Machine-learning estimates for real and hypothetical materials (not first-principles results):

We ran ML-DFT-r2SCAN on cubic ScBeF6 (Fm-3m) and found that its reflectivity (550 nm) is 5.0 %. When monoclinic IrScSb4 (P2/m) is calculated with ML-r²SCAN+rVV10, the absorptive part of the interband relative permittivity at 1.5 eV is 22.5.